Calculated results with some random noise added

approximate HSE06 run on corundum (Al2O3), C-F pair (C(Al)–F(O)) (remark: C_Al–F_O can rearrange into a lower defect) finished: binding energy (positive if they attract) (Fermi level at mid-gap) = 0.42 eV
approximate HSE06 run on InGaZnO4 (indium gallium zinc oxide) (space group P2/m, No. 10), Mg-Sn pair (Mg(Zn)–Sn(In)), alloy in an ordered configuration finished: binding energy (positive if they attract) (Mg_Zn(0) + Sn_In(+1) → Mg_Zn–Sn_In(+1)) = 0.19 eV
approximate HSE06 run on zinc blende GaAs, Sn-H pair (Sn(Ga)–H(i)) finished: binding energy (positive if they attract) (between neutral defects) = 1.58 eV
approximate HSE06 run on cubic In2O3, Mo-Sn pair (Mo(In)–Sn(In)) finished: binding energy (positive if they attract) (Mo_In(+3) + Sn_In(+1) → Mo_In–Sn_In(+4)) = -0.88 eV